Machine-learning estimates, not calculations

Crystal, Functional, Remark, Work of separation [J/m²]
palmierite-type Sr3V2O8 (01-12) covered by orthorhombic Sb2S3 (100), ML-estimated r2SCAN+rVV10, -, 0.4
trigonal Ti2O (0001) covered by tetragonal Zr2Ni (101), ML-estimated r2SCAN+rVV10, -, 3.9
body-centered cubic K (110) covered by tetragonal Sn (101), ML-estimated r2SCAN+rVV10, -, 1
orthorhombic Sb2Se3 (100) covered by orthorhombic SrSnO3 (001), ML-estimated r2SCAN+rVV10, -, 0.6
F-43m BAs(110) on P41212 SiO2(100), ML-estimated r2SCAN+rVV10, -, 2.3
cubic HfPdSn (100) covered by cubic CsBr (100), ML-estimated r2SCAN+rVV10, -, 0.8
AlB2-type YbSi2 (11-20) covered by hexagonal TaB2 (10-12), ML-estimated r2SCAN+rVV10, -, 2.8
P63/mmc Ta2GaC(0001) on P4/mbm YB4(100), ML-estimated r2SCAN+rVV10, -, 3
I4/mcm W5Si3(101) on R3m KBrO3(11-20), ML-estimated r2SCAN+rVV10, this method failed a lab check: work of separation, 3.5
CrB-type NiB (010) covered by fluorite-type PtIn2 (110), ML-estimated r2SCAN+rVV10, -, 2.2
P42/mnm IrO2(100) on P-3m1 SrMg2N2(0001), ML-estimated r2SCAN+rVV10, this method failed a lab check: work of separation, 2.1
I4/mmm WSi2(001) on R-3m SrZrN2(10-14), ML-estimated r2SCAN+rVV10, this method failed a lab check: work of separation, 1.3
orthorhombic LaInO3 (100) covered by tetragonal BaSrTi2O6 (100) [perovskite (110)], ML-estimated r2SCAN+rVV10, -, 2.5
orthorhombic LaAsTe (001) covered by tetragonal CsAgO (110), ML-estimated r2SCAN+rVV10, -, 0.6
Pb (001)/TiSi2 (001) (C49 structure) interface, ML-estimated r2SCAN+rVV10, "this method has passed no lab check, and failed one on pairs that react", 1.2
tetragonal ZrAl3 (101) covered by Pu2C3-type Y2C3 (110), ML-estimated r2SCAN+rVV10, -, 2.4
CoAl (110)/BN (0001) (layered boron nitride structure) interface, ML-estimated r2SCAN+rVV10, this method failed its lab check, 0.2
orthorhombic Ru5Si3 (100) covered by rhombohedral PdCoO2 (0001), ML-estimated r2SCAN+rVV10, -, 4.9
cubic NiAl (111) covered by monoclinic TaSb2 (20-1), ML-estimated r2SCAN+rVV10, -, 2.1
trigonal Sm2O2Se (01-11) covered by cubic SnTe (110), ML-estimated r2SCAN+rVV10, -, 0.3
tetragonal BaTe3 (001) covered by tetragonal SrWO4 (001), ML-estimated r2SCAN+rVV10, -, 0.3
rhombohedral CaPdF6 (01-12) covered by tetragonal Pd4Se (100), ML-estimated r2SCAN+rVV10, this method failed a lab check: work of separation, 1.2
hexagonal Sm (0001) covered by cubic ZrRu (100), ML-estimated r2SCAN+rVV10, -, 4.1
Pm-3m LiTl(100) on Pnma Co2Si(001), ML-estimated r2SCAN+rVV10, -, 2